Approximate values from a learned model for possibly hypothetical materials.

We ran ML-r2SCAN on CaYZr2Al14Rh6 in No. 17 and found that its plasma energy ħω_p is 2.8 eV.
When Ba4Zn7In3As7Pd7 in P63/mmc is calculated with ML-r2SCAN, the plasma energy ħω_p is 2.5 eV.
When Ba3La3GaPdAu4 in No. 11 is calculated with ML-r2SCAN, the plasma energy ħω_p is 2.1 eV.
When Zr5In15GaBi2 in No. 99 is calculated with ML-r2SCAN, the plasma energy ħω_p is 3.5 eV.
When LuGa2 in No. 74 is calculated with ML-r2SCAN, the plasma energy ħω_p is 4.6 eV.
We ran ML-r2SCAN on Hf8Zr2Ir20Rh in No. 123 and found that its plasma energy ħω_p is 4.0 eV.
When Hf4Zr2Fe3Ge3 in No. 34 is calculated with ML-r2SCAN, the plasma energy ħω_p is 2.0 eV.
When YAl2Ga2B4 in P3m1 is calculated with ML-r2SCAN, the plasma energy ħω_p is 5.3 eV.
We ran ML-r2SCAN on La2InSn in No. 11 and found that its plasma energy ħω_p is 2.4 eV.
We ran ML-r2SCAN on CaMg3Sc3Pd5Rh2 in No. 157 and found that its plasma energy ħω_p is 4.0 eV.
We ran ML-r2SCAN on Nd2PdPb in No. 14 and found that its plasma energy ħω_p is 1.7 eV.
When MgZr2Sc6Al8Ag3 in No. 107 is calculated with ML-r2SCAN, the plasma energy ħω_p is 2.6 eV.
We ran ML-r2SCAN on La2Zn4SP3 in P-4m2 and found that its plasma energy ħω_p is 4.0 eV.
When RuNb3S6 in P6322 is calculated with ML-r2SCAN, the plasma energy ħω_p is 1.8 eV.
We ran ML-r2SCAN on Ba4AlInIr2Pd2 in No. 99 and found that its plasma energy ħω_p is 2.2 eV.
When HfSc2TaCu3Ni in No. 1 is calculated with ML-r2SCAN, the plasma energy ħω_p is 2.8 eV.
When SrPtGe2 in No. 71 is calculated with ML-r2SCAN, from the Fermi surface, the mean intraband plasma frequency is 3.6 eV.
We ran ML-r2SCAN on MnTc3Ge16 in No. 123 and found that its plasma energy ħω_p is 2.0 eV.
We ran ML-r2SCAN on Sr12P6As in No. 148 and found that its plasma energy ħω_p is 0.9 eV.
We ran ML-r2SCAN on Hf6Co2Re2NiMo in P4/mmm and found that its plasma energy ħω_p is 3.8 eV.
We ran ML-r2SCAN on Na4Hf3Be8 in No. 38 and found that its r2SCAN plasma frequency is 3.0 eV.
We ran ML-r2SCAN on SrBiPtO6 in No. 149 and found that its plasma energy ħω_p is 0.8 eV.
When CrRe2N2 in Pbcm is calculated with ML-r2SCAN, from the Fermi surface, the mean intraband plasma frequency is 2.6 eV.
When Zr3In13NiBi4 in No. 38 is calculated with ML-r2SCAN, the plasma energy ħω_p is 3.2 eV.
We ran ML-r2SCAN on Ca2Ag3 in No. 71 and found that its plasma energy ħω_p is 5.1 eV.
We ran ML-r2SCAN on Ba24Zn2Ni9Au3 in No. 2 and found that its plasma energy ħω_p is 1.3 eV.
When Ca4VIr5 in No. 123 is calculated with ML-r2SCAN, the plasma energy ħω_p is 4.9 eV.
We ran ML-r2SCAN on Sr13Mg2 in No. 13 and found that its plasma energy ħω_p is 1.9 eV.
When Zr3Zn in No. 123 is calculated with ML-r2SCAN, the plasma energy ħω_p is 3.8 eV.
When Ca8Au2Bi in C2/m is calculated with ML-r2SCAN, the plasma energy ħω_p is 2.2 eV.
When V2Zn6Ga in No. 12 is calculated with ML-r2SCAN, the plasma energy ħω_p is 2.8 eV.
We ran ML-r2SCAN on Co4Ga3Hf in No. 146 and found that its plasma energy ħω_p is 2.1 eV.